Estimated by a model fitted to DFT

Formula  System  Method  Remark  Transition level below conduction band (+1/0) [eV]
β-Ga₂O₃  Re–N complex (Re_Ga–N_O)  ML-HSE  shallow levels aren't counted  0.93